Y-Ir compound Y$_{13}$Ir$_3$ (space group Amm2, #38) by ML-r2SCAN → size of the spin polarisation at Fermi level 5.7 %
ScPd$_5$GaP$_2$ (scandium palladium gallium phosphide) (space group P4/mmm, #123) by ML-r2SCAN → Young's modulus 130 GPa
Ca-In compound CaIn (space group Cmcm, #63) by ML-r2SCAN → vibrational free energy (50 K) 20.0 meV/atom
Ti$_2$PdO (titanium palladium oxide) (space group P4/nmm, #129) by ML-r2SCAN → cohesive energy 5.67 eV/atom
AuZn2Al (space group I-4m2) by ML-r2SCAN → bulk over shear modulus 4.18
HgSCl (space group C2/m, #12) by ML-r2SCAN+rVV10 → predicted band gap with spin-orbit coupling 1.71 eV
Hf$_{18}$Ag$_3$Te$_2$Rh$_4$ (space group Amm2, #38) by ML-r2SCAN+rVV10 → transverse sound speed 2.09 km/s
Sc-Ag-Au compound Sc$_4$Ag$_3$Au$_2$ (space group P$\bar{3}$m1, #164) by ML-r2SCAN → absorption of a small sphere in water (700 to 1350 nm) 5.87 μm²/μm³
Ti$_2$V$_2$O$_7$ (titanium vanadium oxide) (space group P1, #1) by ML-r2SCAN+U shifted to the HSE06 gap → refractive index at long wavelengths 2.24
BeCu$_2$SiSe$_4$ (space group P31m, #157) by ML-r2SCAN → largest shear thickness coupling k2 0.3 %
Y-Pd-Ti compound YPd$_2$Ti$_{10}$ (space group Fmmm, #69) by ML-r2SCAN → interband ε2 (1.25 eV) 36.9
Y-Zn-Bi compound Y$_2$ZnBi$_4$ (space group P$\bar{4}$m2, #115) by ML-r2SCAN+rVV10 → states at the Fermi level 0.293 per eV per atom
dibarium germanate (space group P2$_1$/c, #14), N$_\text{O}$, at the allowed chemical potentials that minimize its formation energy by ML-r2SCAN with HSE06 band edges (remark: further charges may be stable) → formation energy with Fermi level at valence band top (charge +1) 0.18 eV
sodium fluoborate (space group Pnma, #62) by ML-r2SCAN → highest phonon frequency 1223 cm-1
Co$_2$SeO$_3$F$_2$ (space group Pnma, #62), T/K = 300 by ML-r2SCAN+U → median speed (heat carriers) 2.73 km/s
MgMn$_2$V$_4$O$_{12}$ (magnesium manganese vanadium oxide) (space group C2, #5) by ML-r2SCAN+U → distance to the next conduction band of its spin 0.03 eV